{"compound": "CsLaSnTe3", "space_group": "P21/m", "method": "ML-HSE06", "estimated bandgap [eV]": 1.43}
{"compound": "InGaP (In content 18.75%)/In0.5Al0.0625Ga0.4375Sb interface on AlAs0.5Sb0.5(001)", "method": "ML-HSE06+SOC", "remark": "this method failed a lab check", "E_v(In0.1875Ga0.8125P) - E_v(In0.5Al0.0625Ga0.4375Sb) [eV]": -1.02}
{"compound": "Lu3Ag on amorphous SiO2", "method": "ML-r²SCAN", "remark": "a learned potential made the glass", "W_sep (unrelaxed) [J/m²]": 3.18}
{"compound": "amorphous silicon barium titanium oxide (Si0.47Ba0.34Ti0.19O1.66)", "method": "ML-r2SCAN with HSE06's shift", "remark": "a learned potential made the glass; this method failed a lab check", "estimated band gap energy by the Tauc method [eV]": 4.60}
{"compound": "orthorhombic GeSe(001)/hexagonal GaN(11-20), fit 2", "method": "ML-r2SCAN+rVV10", "remark": "this method failed a lab check", "work per unit area to separate the interface into two free surfaces [J/m²]": 0.85}
{"compound": "Sn6S7", "space_group": "P21/m", "system": "neutral Sn vacancy, Sn-rich", "method": "ML-r²SCAN", "formation enthalpy [eV]": 1.13}
{"compound": "Pt5Ga3 on top of 3C-SiC(110)", "method": "ML-r²SCAN", "specific interfacial energy [J/m²]": 1.05}
{"compound": "amorphous Si90W10 oxynitride with 20% N", "method": "ML-r2SCAN with HSE06's shift", "remark": "a learned potential made the glass; this method failed a lab check", "estimated band gap energy by the Tauc method [eV]": 4.28}
{"compound": "Ti6IrGe2", "space_group": "P-62m", "method": "ML-r²SCAN", "plasma energy [eV]": 2.66}
{"compound": "nitrogen in aluminum at 650 K", "method": "ML-r²SCAN", "Gibbs free energy of grain boundary segregation [eV]": -0.34}
{"compound": "CaLa2B10O19 (lanthanum calcium borate)", "space_group": "C2", "system": "(100) slab, from the bulk band edges", "method": "ML-HSE06", "ionization potential [eV]": 8.02}
{"compound": "Ga2BP3O12 (0001)", "space_group": "P63/m", "method": "ML-r²SCAN", "ionization potential [eV]": 7.22}